Estimated by a model fitted to DFT

Q: What does ML-r²SCAN+rVV10 give for a film of AgBr (100) on SmSF (001)?
A: The work per unit area to separate the interface into two free surfaces is 0.9 J/m2.

Q: What does ML-r²SCAN+rVV10 give for a film of YP (100) on SrSnO$_{3}$ (001) (remark: this method failed a lab check: work of separation)?
A: The work per unit area to separate the interface into two free surfaces is 1.3 J/m2.

Q: What does ML-r²SCAN+rVV10 give for a film of Ir$_{2}$P (110) on InSb (100) (remark: this method failed a lab check: work of separation)?
A: The work per unit area to separate the interface into two free surfaces is 2 J/m2.

Task: estimate the ML-r²SCAN+rVV10 result for a film of ErAs (100) on LaMg (110).
Answer: work per unit area to separate the interface into two free surfaces 1.5 J/m2

Q: What does ML-r²SCAN+rVV10 give for a film of TaN (11-20) [P-62m] on ScAlN$_{2}$ (110) [wurtzite (10-10)] (remark: this method failed a lab check: work of separation)?
A: The work per unit area to separate the interface into two free surfaces is 1.8 J/m2.

Q: What does ML-r²SCAN+rVV10 give for a film of MoC (10-10) on Sc$_{2}$Si$_{2}$O$_{7}$ (110) (remark: this method failed a lab check: work of separation)?
A: The work per unit area to separate the interface into two free surfaces is 0.7 J/m2.

Task: estimate the ML-r²SCAN+rVV10 result for Cu(100)/Ag2BaSnSe4(001) (remark: this method failed a lab check: work of separation).
Answer: work per unit area to separate the interface into two free surfaces 1.4 J/m2

Q: What does ML-r²SCAN+rVV10 give for a film of NiSb$_{2}$ (010) on LiO (10-12) (remark: this method failed a lab check: work of separation)?
A: The work per unit area to separate the interface into two free surfaces is 0.9 J/m2.

Q: What does ML-r²SCAN+rVV10 give for Ca (001) on top of cubic perovskite-structured KMgF$_{3}$ (110) (remark: this method failed a lab check: a work of adhesion's change between two substrates)?
A: The reversible work per unit area to separate the interface into two free surfaces is 0.6 J/m2.

Q: What does ML-r²SCAN+rVV10 give for a film of LuRh$_{2}$ (111) on ScGe$_{2}$ (010)?
A: The work per unit area to separate the interface into two free surfaces is 3.8 J/m2.

Task: estimate the ML-r²SCAN+rVV10 result for a film of tetragonal MoO$_{2}$ (100) on NbGa$_{3}$ (001).
Answer: work per unit area to separate the interface into two free surfaces 2 J/m2

Q: What does ML-r²SCAN+rVV10 give for a film of MgCu$_{2}$ (111) on La$_{2}$O$_{2}$Te (102) (remark: this method failed a lab check: work of separation)?
A: The work per unit area to separate the interface into two free surfaces is 1 J/m2.